## Cd4BeTe5 (I-4)
ML-r2SCAN+rVV10 results
formation energy: -0.49 eV/atom

## CoH2Br2 (C2/m)
ML-r2SCAN+rVV10 results
formation energy: -0.40 eV/atom

## Ca6Mg9Si5O25 (Cmcm)
ML-r²SCAN results
formation energy: -3.16 eV/atom

## Ta2Pt2Be15 (R-3m)
ML-r²SCAN results
formation energy: -0.39 eV/atom